# Estimates from a network trained on simulations for known or invented materials (not calculations)

Formula & Theory & E$_c$ − E$_F$ at the interface [eV] \\
\hline
Sn(100) on LiYF4(112) (scheelite structure) & ML-r²SCAN+rVV10 with HSE06 band edges & 4.04 \\
film of titanium(0001) on magnesium tungstate ($\bar{1}$11) & ML-r²SCAN+rVV10 with HSE06 band edges & 0.70 \\
film of CuAu(101) on ceria(110) & ML-r²SCAN+rVV10 with HSE06 band edges & 1.07 \\
film of cobalt aluminide (110) on rutile-type titanium dioxide (101) & ML-r²SCAN+rVV10 with HSE06 band edges & 0.48 \\
Ba(110) on SrF2(110) (fluorite structure) & ML-r²SCAN+rVV10 with HSE06 band edges & 1.33 \\
film of rhodium(001) on corundum-type alumina(11$\bar{2}$0) & ML-r²SCAN+rVV10 with HSE06 band edges & 3.75 \\
film of iron(110) on zirconium silicate (101) & ML-r²SCAN+rVV10 with HSE06 band edges & 2.51 \\
film of rhodium(001) on magnesium fluoride (101) & ML-r²SCAN+rVV10 with HSE06 band edges & 3.67 \\